TaI2Cl2 in No. 71, O atom occupying a Cl lattice site
functional: ML-HSE06
remark: further charges may be stable
(0/+) CTL above the VBM: 0.45 eV

Sr3AlAs3 in No. 64, As-on-Al antisite
functional: ML-HSE06
remark: further charges may be stable
(0/+) CTL above the VBM: 0.65 eV

Sr5ZnO6 in No. 12, Mn atom occupying a Zn lattice site
functional: ML-r2SCAN with HSE06 band edges
remark: further charges may be stable
(0/+) CTL above the VBM: 2.22 eV

Sr3Al2As4 in No. 15, Fe atom occupying an Al lattice site
functional: ML-HSE06
remark: further charges may be stable
(0/+) CTL above the VBM: 0.01 eV

Cu2HgAsSeS3 in Cm, Cr on Cu's site
functional: ML-HSE06
remark: further charges may be stable
(0/+) CTL above the VBM: 0.65 eV

scandium orthotantalate (ScTaO4) in No. 30, interstitial Ta
functional: ML-r2SCAN with HSE06 band edges
remark: further charges may be stable
(0/+) CTL above the VBM: 4.36 eV

SrLaGa3ReN7 in No. 11, N-on-Re antisite
functional: ML-HSE06
remark: further charges may be stable
(0/+) CTL above the VBM: 1.31 eV

magnesium selenide (MgSe) in No. 186, Al atom occupying a Mg lattice site
functional: ML-r2SCAN+rVV10 with HSE06 band edges
remark: further charges may be stable
(0/+) CTL above the VBM: 3.52 eV

LiAc2NbO6 in No. 14, Nd atom occupying a Li lattice site
functional: ML-r2SCAN with HSE06 band edges
remark: further charges may be stable; 4f levels left out
(0/+) CTL above the VBM: 4.45 eV

ZnSn2O5 in Cmcm, Sb on Sn's site
functional: ML-DD-RSH-CAM
remark: further charges may be stable
(0/+) CTL above the VBM: 4.30 eV

half-Heusler yttrium platinum antimonide, vacancy on the Sb sublattice
functional: ML-DD-RSH-CAM
remark: further charges may be stable
(0/+) CTL above the VBM: 0.17 eV

ordered W0.5Mo0.5Se2 in No. 187, F atom occupying a Se lattice site
functional: ML-HSE06
remark: further charges may be stable
(0/+) CTL above the VBM: 0.58 eV

MoO2 in P-3m1, Mg on O's site
functional: ML-r2SCAN+rVV10 with HSE06 band edges
remark: further charges may be stable
(0/+) CTL above the VBM: 1.07 eV

SrSnAs2 in P21/c, S on As's site
functional: ML-HSE06
remark: further charges may be stable
(0/+) CTL above the VBM: 0.86 eV

ordered Ga0.5Al0.5N in No. 26, N-on-Al antisite
functional: ML-HSE06
remark: further charges may be stable
(0/+) CTL above the VBM: 2.22 eV

CdSO4·H2O in No. 14, interstitial S
functional: ML-r2SCAN with HSE06 band edges
remark: further charges may be stable
(0/+) CTL above the VBM: 3.12 eV

BaO in P63/mmc, Y on Ba's site
functional: ML-HSE06
remark: further charges may be stable
(0/+) CTL above the VBM: 3.81 eV

HoNbO4 in P2/c, interstitial Nb
functional: ML-HSE06
remark: further charges may be stable; 4f levels left out
(0/+) CTL above the VBM: 3.85 eV

YSc3O6 in No. 11, F atom occupying an O lattice site
functional: ML-HSE06
remark: further charges may be stable
(0/+) CTL above the VBM: 4.29 eV

trizirconium tetranitride (Zr3N4) in No. 220, Mg atom occupying a Zr lattice site
functional: ML-r2SCAN with HSE06 band edges
remark: further charges may be stable
(0/+) CTL above the VBM: 0.01 eV

RuMo2Se4 in No. 2, I atom occupying a Se lattice site
functional: ML-DD-RSH-CAM
remark: further charges may be stable
(0/+) CTL above the VBM: 0.87 eV

NaAgMgSiO4 in No. 7, interstitial Si
functional: ML-r2SCAN with HSE06 band edges
remark: further charges may be stable
(0/+) CTL above the VBM: 2.63 eV

Ga11O15N in No. 1, interstitial O
functional: ML-HSE06
remark: further charges may be stable
(0/+) CTL above the VBM: 1.07 eV

Na2BiTaO6 in No. 14, Cl atom occupying an O lattice site
functional: ML-r2SCAN with HSE06 band edges
remark: further charges may be stable
(0/+) CTL above the VBM: 2.73 eV

Mg2ZrO4 in Pbam, O vacancy
functional: ML-DD-RSH-CAM
remark: further charges may be stable
(0/+) CTL above the VBM: 5.28 eV

Zn3BeTe4 in No. 215, Zn-on-Te antisite
functional: ML-r2SCAN+rVV10 with HSE06 band edges
remark: further charges may be stable
(0/+) CTL above the VBM: 0.88 eV

BaLa2O4 in No. 63, interstitial O
functional: ML-HSE06
remark: further charges may be stable
(0/+) CTL above the VBM: 0.54 eV

copper cadmium germanium selenide (Cu2CdGeSe4) in No. 121, Sb atom occupying a Ge lattice site
functional: ML-r2SCAN with HSE06 band edges
remark: further charges may be stable
(0/+) CTL above the VBM: 0.69 eV

zircon-type erbium vanadate, F atom occupying an O lattice site
functional: ML-HSE06
remark: further charges may be stable; 4f levels left out
(0/+) CTL above the VBM: 3.15 eV

Ba3SbP in No. 194, interstitial P
functional: ML-HSE06
remark: further charges may be stable
(0/+) CTL above the VBM: 0.42 eV

Ba2MgGe2O7 in P-421m, Sm on Mg's site
functional: ML-r2SCAN with HSE06 band edges
remark: further charges may be stable; 4f levels left out
(0/+) CTL above the VBM: 4.85 eV

K3Ac3NpS8 in No. 166, Sb atom occupying a Np lattice site
functional: ML-r2SCAN+rVV10 with HSE06 band edges
remark: further charges may be stable
(0/+) CTL above the VBM: 1.40 eV